Surrogate-model predictions

corundum-type Mg$_{4}$Nb$_{2}$O$_{9}$ (0001) with an orthorhombic Ti$_{6}$Ge$_{5}$ (110) overlayer; ML-predicted r2SCAN+rVV10 (remark: this method failed a lab check: work of separation); work of separation: 0.9 J/m^2
Pmmn RuB2(001) on R-3m Y2C(0001); ML-predicted r2SCAN+rVV10; work of separation: 3.1 J/m^2
tetragonal TiSb$_{2}$ (110) with a hexagonal Dy (10-10) overlayer; ML-predicted r2SCAN+rVV10; work of separation: 2.5 J/m^2
orthorhombic BiVO$_{4}$ (010) with a cubic YIr$_{2}$ (110) overlayer; ML-predicted r2SCAN+rVV10 (remark: this method failed a lab check: work of separation); work of separation: 2.3 J/m^2
orthorhombic Ag$_{3}$Sn (001) with a tetragonal HfH$_{2}$ (101) overlayer; ML-predicted r2SCAN+rVV10; work of separation: 1.7 J/m^2
P21/m Ir4Si5(001) on R-3m B6P(0001); ML-predicted r2SCAN+rVV10 (remark: this method failed a lab check: work of separation); work of separation: 3.7 J/m^2
Fm-3m Ca(111) on Fm-3m Ag(100); ML-predicted r2SCAN+rVV10; work of separation: 1.7 J/m^2
rhombohedral RbTbS$_{2}$ (10-14) with an orthorhombic PtGe$_{2}$ (110) overlayer; ML-predicted r2SCAN+rVV10 (remark: this method failed a lab check: work of separation); work of separation: 0.7 J/m^2
P42/mnm CrO2(110) on Pm-3m LaZn(110); ML-predicted r2SCAN+rVV10; work of separation: 3.5 J/m^2
Fe (110) bonded to MoN-terminated MoN (11−20) (δ-MoN structure); ML-predicted r2SCAN+rVV10 (remark: this method has passed no lab check, and failed one on pairs that react); work of separation: 3.8 J/m^2
Ag (001) bonded to Mo$_{2}$B (101) (CuAl2 structure); ML-predicted r2SCAN+rVV10 (remark: this method has passed no lab check, and failed one on pairs that react); work of separation: 2.8 J/m^2
Pm-3m LaSn3(100) on P63mc AlN(10-10); ML-predicted r2SCAN+rVV10 (remark: this method failed a lab check: work of separation); work of separation: 2 J/m^2
orthorhombic Bi$_{2}$SiO$_{5}$ (100) with a tetragonal ZnGa$_{2}$Se$_{4}$ (100) overlayer; ML-predicted r2SCAN+rVV10; work of separation: 0.8 J/m^2
tetragonal CaMoO$_{4}$ (001) with a hexagonal Nb$_{2}$GaC (0001) overlayer; ML-predicted r2SCAN+rVV10 (remark: this method failed a lab check: work of separation); work of separation: 2.7 J/m^2
I4/mmm WSi2(001) on P213 PdGa(100); ML-predicted r2SCAN+rVV10; work of separation: 2.6 J/m^2
Pm-3m YbIn(110) on Cmcm TiSi2(010); ML-predicted r2SCAN+rVV10; work of separation: 2.4 J/m^2